ML estimates (not calculations):

[ML-r²SCAN] B2Na3S9Tl (#14): conduction-band effective mass = 2.0 m_e
[ML-r²SCAN+U] FeO6Sc2Y (#7): conduction-band effective mass = 25 m_e
[ML-r²SCAN+U] As2CoCuO7 (#14): conduction-band effective mass = 12 m_e
[ML-r²SCAN+rVV10] Ce2HfK2S9Sn (#12): conduction-band effective mass = 18 m_e
[ML-r²SCAN] Ba2HfOS3 (#71): conduction-band effective mass = 0.4 m_e
[ML-r²SCAN+U] LiCuO2 (Cmcm): conduction-band effective mass = 0.9 m_e
[ML-r²SCAN] ZrSn2O6 (Ccc2): conduction-band effective mass = 0.4 m_e
[ML-r²SCAN] Zr2ScAgF10 (P31c): conduction-band effective mass = 3 m_e